Compound  Symmetry  Functional  Bulk over shear modulus
BaSrMg4  F-43m  ML-DFT (r2SCAN)  1.61
hexagonal Au1 B1 La1 N3  P6/mmm, #191  ML-DFT (r2SCAN)  3.18
monoclinic Cs1 Eu1 O8 W2  C2/c, #15  ML-DFT (r2SCAN)  2.15
tetragonal As4 Co1 Rh3 Sr4 Zn4  P4/nmm, #129  ML-DFT (r2SCAN)  1.96
rhombohedral La3 Pd2 Zn7  R-3m, #166  ML-DFT (r2SCAN)  3.69
rhombohedral Al2 Ba1 Bi2 O7  R32, #155  ML-DFT (r2SCAN)  2.60
Zr3Ag2Co3  P-62m  ML-DFT (r2SCAN)  2.58
GdNi3Al9  R32  ML-DFT (r2SCAN)  1.33